Calculated results with some random noise added

At the approximate HSE06 level, the nearest-neighbour configuration of Sr at a site normally held by Hf and one Y atom in place of a host Hf atom in polar orthorhombic HfO2 (remark: the host may rearrange around Sr_Hf–Y_Hf(+2); the host may rearrange around Sr_Hf(+2)) shows a binding energy of the pair in charge state +2 of 0.39 eV.

According to approximate HSE06, S on O's site next to interstitial Cu in alpha-quartz SiO2 [P3221] (remark: S_O–Cu_i(+2) is lower with its parts further apart) has a binding energy associated with S_O(+1) + Cu_i(+1) → S_O–Cu_i(+2) of 0.61 eV.

At the approximate HSE06 level, tin in place of one silicon atom next to an extra, interstitial chlorine atom in c-Si shows a pair binding energy for a Fermi level at the conduction band's bottom of 0.02 eV.